Estimates from a network trained on simulations for possibly hypothetical materials (not first-principles results).

When amorphous YSiLaOxNy (Y:Si:La = 49:45:6, O:N = 73:27) is calculated with ML-HSE06 (remark: a learned potential made the glass), the predicted band gap including tail states is 4.34 eV. When Li on Sr's site in SrMgGe (Pnma) is calculated with ML-r2SCAN with HSE06 band edges (remark: further charges may be stable), the acceptor ionization energy (0/1-) is 0.01 eV. We ran ML-r2SCAN on trigonal Gd7YZn16Ni7Pt (No. 156) and found that its predicted bandgap energy is 0.00 eV. When orthorhombic La2NiTe3 (No. 62) is calculated with ML-HSE06, the predicted bandgap energy is 0.59 eV.